Estimates for ideal, clean interfaces

compound, method, work of separation [J/m²]
V2GaC (0001) deposited on Ta2N (10-10), estimated r2SCAN+rVV10, 4.43